# Approximate values from a learned model (not simulated directly)

We ran ML-r2SCAN+rVV10 on Al4S3 (P-62m) and found that its vib. free energy (50 K) is 46.8 meV per atom.
We ran ML-r2SCAN+rVV10 on LiCl (Fm-3m) (at 300 K) and found that its heat-carrier mean free path (median) is 7.8 nm.